Machine-learning estimates for known or invented materials.

1. GdAl2 [P6/mmm]: ML-r2SCAN fractional change in magnetic moment per fractional change in volume 0.0
2. LiCrSe2 [R3m]: ML-r2SCAN fractional change in magnetic moment per fractional change in volume 0.3
3. Sr2IrO4 [P4/mmm]: ML-r2SCAN fractional change in magnetic moment per fractional change in volume 0.1
4. Li6Y6In2FeGe [R-3]: ML-r2SCAN fractional change in magnetic moment per fractional change in volume 1.0
5. CdZnMn4S8 [I-4m2]: ML-r2SCAN fractional change in magnetic moment per fractional change in volume 0.4
6. MnNiTa [I4mm]: ML-r2SCAN fractional change in magnetic moment per fractional change in volume 1.6
7. CrRhPt2 [P4/mmm]: ML-r2SCAN fractional change in magnetic moment per fractional change in volume 1.1
8. VGa8Cu7F48 [Pmm2]: ML-r2SCAN fractional change in magnetic moment per fractional change in volume -0.1
9. Ca5Ni6O12 [P2/c]: ML-r2SCAN fractional change in magnetic moment per fractional change in volume 0.2
10. Sc5TiNiSb6As [I-4m2]: ML-r2SCAN fractional change in magnetic moment per fractional change in volume 3.6
11. Ti2Nb5Ni5Pt3 [Pmm2]: ML-r2SCAN fractional change in magnetic moment per fractional change in volume 4.7
12. AgCu3Mn4O12 [Im-3]: ML-r2SCAN+U fractional change in magnetic moment per fractional change in volume 0.8